Values estimated by a neural network for materials that may not exist:

Calculations on an amorphous SiO₂/HfO₂ gate stack with 75% Ga–25% Tb oxide dipole layer with ML-r2SCAN meta-GGA (remark: a learned potential made the glass; this method failed a lab check; the HfO2 is largely crystalline) yield a threshold shift of -0.048 V.

With ML-r2SCAN meta-GGA, we obtain for cubic Li₆GeO₄Br₂ (F4̄3m, no. 216) an estimated band gap of 4.95 eV.

With ML-r2SCAN with HSE06 band edges, we obtain for N on S's site in FeSbS (P21/c) (in the growth that favours it most) (remark: further charges may be stable) a formation energy with Fermi level in mid gap of 2.49 eV.

Calculations on monoclinic Ca₃Se₄ (C2/m, no. 12) with ML-r2SCAN+rVV10 yield an estimated band gap of 1.64 eV.